Estimated by a model fitted to DFT

[estimated r²SCAN+rVV10] Pm-3m SmRh (100)/Fm-3m SrF₂ (111) (remark: this method failed a lab check: work of separation): work of interfacial separation = 0.8 J/m²
[estimated r²SCAN+rVV10] CoAl (110) on Ca-terminated CaTiO₃ (010) (remark: this method failed a lab check: a work of adhesion's change between two substrates): work of separation (WoS) = 0.9 J/m²